Machine-learning estimates, not calculations

Crystal & Method & Remark & Work of separation (WoS) [J/m²] \\
\hline
Pnnm chromium tetraboride (001) deposited on Fm-3m sodium iodide (100) & surrogate r2SCAN+rVV10 & this method failed a lab check: work of separation & 0.57 \\
P63mc BeO(11-20) on Fm-3m GeTe(111) & surrogate r2SCAN+rVV10 & - & 0.3 \\
Cmcm Zr$_3$AlN(001) deposited on P6$_3$/mmc yttrium fluorosulfide (0001) & surrogate r2SCAN+rVV10 & this method failed a lab check: work of separation & 1.24 \\
I-42d copper indium diselenide (101) deposited on P-4m2 InGaAs$_2$(100) [zincblende (110)] & surrogate r2SCAN+rVV10 & - & 0.67 \\
Pnnm Pd2B(110) on Pnma ZrGe(001) & surrogate r2SCAN+rVV10 & - & 2.89 \\
Fm-3m gold(111) deposited on P6$_3$mc Ru$_7$B$_3$(0001) & surrogate r2SCAN+rVV10 & - & 3.2 \\
Cmcm chromium monoboride (010) deposited on Fm-3m SnF$_3$(100) & surrogate r2SCAN+rVV10 & this method failed a lab check: work of separation & 1.82 \\
P6$_3$mc Ru$_7$B$_3$(11-20) deposited on F-43m ScAuSn(110) & surrogate r2SCAN+rVV10 & this method failed a lab check: work of separation & 3.81 \\